ML-r2SCAN with HSE06 band edges gives Ti2Cu3 on β-Ga2O3(001) (remark: this method failed a lab check) a φBn of 0.00 eV.
ML-r2SCAN with HSE06 band edges predicts that an ErH₂/Si(001) Schottky junction, with Ga segregation (remark: this method failed a lab check; 4f levels left out) has a φBn of 0.18 eV.
ML-r2SCAN with HSE06 band edges gives a WIr₃/GaN(0001) Schottky junction (remark: this method failed a lab check) a φBn of 1.66 eV.
ML-r2SCAN with HSE06 band edges gives a ZrCu₅/Ge(111) Schottky junction (remark: this method failed a lab check) a φBn of 0.41 eV.
ML-r2SCAN with HSE06 band edges predicts that a Ni₂In₃/diamond(111) Schottky junction (remark: this method failed a lab check) has a φBn of 4.12 eV.
ML-r2SCAN with HSE06 band edges predicts that a Fe₃Ge/Si(110) Schottky junction (remark: this method failed a lab check) has a φBn of 0.44 eV.
ML-r2SCAN with HSE06 band edges gives a V₃Sb/Si(111) Schottky junction, with Ge segregation (remark: this method failed a lab check) a φBn of 0.39 eV.
ML-r2SCAN with HSE06 band edges predicts that a HfGa₂/4H-SiC(000-1) Schottky junction (remark: this method failed a lab check) has a φBn of 1.50 eV.
ML-r2SCAN with HSE06 band edges gives an IrTe₂/GaAs(001) Schottky junction (remark: this method failed a lab check) a φBn of 0.85 eV.
ML-r2SCAN with HSE06 band edges predicts that a Mo₃Ga/BeTe(001) Schottky junction (remark: this method failed a lab check) has a φBn of 2.09 eV.
ML-r2SCAN with HSE06 band edges gives a La₃Sn₇/4H-SiC(000-1) Schottky junction (remark: this method failed a lab check) a φBn of 2.44 eV.
ML-r2SCAN with HSE06 band edges gives a Ti₃Rh₅/InGaAs₂(001) Schottky junction (remark: this method failed a lab check) a φBn of -0.04 eV.